Approximate values: calculated results with some random noise added.

Our approximate hybrid DFT (HSE06) estimate of the migration barrier (within the (0 0 1) plane) for the silicon–vacancy pair moving on the aluminum sublattice in corundum Al$_{2}$O$_{3}$ (R$\bar{3}$c, 2- charge state) is about 2.87 eV.
Checked the approximate DFT (r2SCAN) partition energy (inside Ge less inside Si0.25Ge0.75) for tellurium replacing germanium or silicon at the interface between the Ge layer and the Si$_{0.25}$Ge$_{0.75}$(001) substrate (areal density 1.59 × 10¹⁴ cm⁻²) (remark: the alloy is an ordered stand-in) and got -0.1 eV.
For the transition level above valence band (0/-2) for P on Si's site next to P on Si's site in HfSiO4 (I41/amd), the approximate PBE0 value is about 6.28 eV.
The entry for a film of Co(0001) on BaWO$_{4}$(001) (scheelite type) records the approximate r2SCAN+rVV10 with HSE06 band edges electron barrier as about 1.79 eV.
The value we adopt for the approximate DFT (r2SCAN) lowest energy found relative to the nearest pair (charge -2, 4.56 Å apart) of N$_\text{O}$-N$_\text{O}$ in wurtzite ZnO is -0.05 eV.
For Hg in the Al matrix (T = 500 K), we find the approximate DFT (r2SCAN) free energy of segregation to grain boundaries to be about -0.4 eV.
Applied to C2/c YNbO4(22-1) on C2/c SrGeO3(10-1), approximate r2SCAN+rVV10 with HSE06 band edges gives the conduction offset (film less substrate) as 0.2 eV.
The short answer is that the approximate r2SCAN with HSE06 band edges electron barrier for an Y/GaSb(001) Schottky contact (remark: this method failed a lab check: a barrier's change between two contacts on one III–V crystal; this method failed a lab check: a barrier's change between two nitrides or other such compounds on Si or Ge) is about -0.2 eV.
The approximate PBE0 prediction for the binding energy (positive if they attract) (v_La(-1) + v_O(+2) → v_La–v_O(+1)) of a vacancy of La next to a vacancy of O in hexagonal La2O3 (P-3m1) (remark: the host may rearrange around v_La–v_O(+1); the host may rearrange around v_La(-1)) is about 0.70 eV.
For Ga in a void of the film (site 1, with 2 Ti and 8 Si as neighbours) at a contact of amorphous Ti0.50Si0.50 on Si, sample 10, the segregation energy from the bulk at the approximate r2SCAN (VASP, relaxed) level of theory is about -0.33 eV.
Approximate hybrid DFT (HSE06) predicts the migration barrier (in all three dimensions) for vanadium hopping between interstitial positions in zinc-blende ZnTe (F$\bar{4}$3m, neutral charge state, unpaired electrons: 3) (remark: The search reached its limit of time before it had tried every likely hop, so a lower path is likelier than usual; In r2SCAN, at the highest saddle, a mostly filled level lies 0.31 eV above the host's conduction edge, so with that method's gap the defect may not hold this charge there; If the spin changes on the way, to 5 unpaired electrons, the barrier in r2SCAN could be as low as 0.73 eV; If the spin changes on the way, to 5 unpaired electrons, the barrier in HSE06 could be as low as 0.82 eV) to be 1.07 eV.
Approximate hybrid DFT (HSE06) binding energy (positive if they attract) (between neutral defects) for Sn$_\text{Zn}$-S$_\text{O}$ in wurtzite ZnO: about -0.16 eV.
The approximate r2SCAN (VASP, on a learned potential's structure, cutoff ev: 450, mesh ang: 45, semicore: True) segregation energy per defect for a (10$\bar{1}$4) grain boundary in Ru (structure 2) with a vacancy at the tight site is about -2.4 eV.
For a rhombohedral GeTe(11$\bar{2}$0)/tetragonal Ba$_{3}$SiO$_{5}$(112) stack, we find the approximate r2SCAN+rVV10 work of separation to be 0.1 J/m².
In approximate r2SCAN+rVV10 with HSE06 band edges, the hole barrier from the lower sheet into the upper associated with the 2D heterostructure MgBr$_{2}$/BiITe (remark: this method failed a lab check: barrier for holes) is about 2.6 eV.
For La$_\text{Al}$-C$_\text{Al}$ in alpha-Al$_{2}$O$_{3}$, the binding energy (positive if they attract) (between neutral defects) expected from approximate hybrid DFT (HSE06) is 1.07 eV.
Checked the approximate DFT (r2SCAN) activation energy of diffusion for the zinc–vacancy pair moving on the tantalum sublattice in bcc Ta (Im$\bar{3}$m) and got about 3.65 eV.
